Estimated by a model fitted to DFT

Compound, Functional, Remark, Work of separation [J/m^2]
Mo2C(101) (Pbcn) on a Pr2O3(01-11) (P-3m1) substrate, ML-estimated r2SCAN+rVV10, this method failed a lab check: work of separation, 2.09
TaN(100) (Fm-3m) on a ScB2(10-11) (P6/mmm) substrate, ML-estimated r2SCAN+rVV10, -, 2.97
YB2(10-11) (P6/mmm) on a TbMg(110) (Pm-3m) substrate, ML-estimated r2SCAN+rVV10, -, 2.11
Ca(100) (Fm-3m) on an Ac(110) (Fm-3m) substrate, ML-estimated r2SCAN+rVV10, -, 1.15
InNbO4(110) (P2/c) on a CdS(110) (F-43m) substrate, ML-estimated r2SCAN+rVV10, -, 0.56
InTe(111) (Fm-3m) on a Pd5B2(201) (C2/c) substrate, ML-estimated r2SCAN+rVV10, -, 2.19
Al(100) (Fm-3m) on an AgAlS2(101) (I-42d) substrate, ML-estimated r2SCAN+rVV10, this method failed a lab check: work of separation, 1.33
HoRh(100) (Pm-3m) on a BaS(100) (Fm-3m) substrate, ML-estimated r2SCAN+rVV10, this method failed a lab check: work of separation, 1.22
Zr2Si(001) (I4/mcm) on a Mn2Au(001) (I4/mmm) substrate, ML-estimated r2SCAN+rVV10, -, 3.43
TiTc(100) (Pm-3m) on a ZnSe(100) (F-43m) substrate, ML-estimated r2SCAN+rVV10, this method failed a lab check: work of separation, 2.08
R-3m KDyS2(10-14) on Fm-3m ZrO2(110), ML-estimated r2SCAN+rVV10, -, 0.88
Ba2CaWO6(110) (I4/m) on a Cu2CdSnTe4(001) (I-42m) substrate, ML-estimated r2SCAN+rVV10, -, 0.89
PdTe(10-11) (P63/mmc) on an AuSn(10-11) (P63/mmc) substrate, ML-estimated r2SCAN+rVV10, -, 1.53
Sr2Ge(001) (Pnma) on a La2O2S(01-11) (P-3m1) substrate, ML-estimated r2SCAN+rVV10, -, 0.64
NbSi2(0001) (P6222) on a BaZnF4(010) (Cmc21) substrate, ML-estimated r2SCAN+rVV10, this method failed a lab check: work of separation, 0.85
Ti(0001)/HfGeO4(001) (scheelite structure), ML-estimated r2SCAN+rVV10, this method failed a lab check: a work of adhesion's change between two substrates, 4.24
Fe(111) (Im-3m) on an YGe3(001) (Cmcm) substrate, ML-estimated r2SCAN+rVV10, -, 3.6
Mg(10-10) (P63/mmc) on a NbN(10-10) (P-6m2) substrate, ML-estimated r2SCAN+rVV10, -, 1.71
SrSn(001) (Cmcm) on a Ti2AlN(0001) (P63/mmc) substrate, ML-estimated r2SCAN+rVV10, -, 2.11
Pnma Ru2Si(001) on Fm-3m ScSb(100), ML-estimated r2SCAN+rVV10, -, 2.15
TmTl(110) (Pm-3m) on a RbLaS2(10-14) (R-3m) substrate, ML-estimated r2SCAN+rVV10, this method failed a lab check: work of separation, 0.85
Pm-3m NdB6(111) on Pmn21 Cu2ZnSiS4(110), ML-estimated r2SCAN+rVV10, this method failed a lab check: work of separation, 0.7
VIr3(111) (Pm-3m) on a CaIn2P2(0001) (P63/mmc) substrate, ML-estimated r2SCAN+rVV10, this method failed a lab check: work of separation, 2.72
Hf3Si2(111) (P4/mbm) on a Ta2Si(211) (I4/mcm) substrate, ML-estimated r2SCAN+rVV10, -, 4.01
Fd-3m ZrMo2(111) on Pm-3m NdHg(111), ML-estimated r2SCAN+rVV10, -, 3.76
MnF2(110) (P42/mnm) on a K2PtCl6(110) (Fm-3m) substrate, ML-estimated r2SCAN+rVV10, -, 0.35
Ga(010)/NaCl(110) (rock salt structure), ML-estimated r2SCAN+rVV10, this method failed a lab check: a work of adhesion's change between two substrates, 0.33
HoS(100) (Fm-3m) on a KBiS2(10-14) (R-3m) substrate, ML-estimated r2SCAN+rVV10, this method failed a lab check: work of separation, 0.84
Pd(100) (Fm-3m) on a Pt2Te3(0001) (R-3m) substrate, ML-estimated r2SCAN+rVV10, -, 2.07
ZrS2(0001) (P-3m1) on an AgGaTe2(101) (I-42d) substrate, ML-estimated r2SCAN+rVV10, -, 0.22
Co(100) (Fm-3m) on a CdS(11-20) (P63mc) substrate, ML-estimated r2SCAN+rVV10, this method failed a lab check: work of separation, 2.13
BiSe2(100) (C2/m) on an InGaP2(001) (P-4m2) [zincblende (100)] substrate, ML-estimated r2SCAN+rVV10, -, 0.86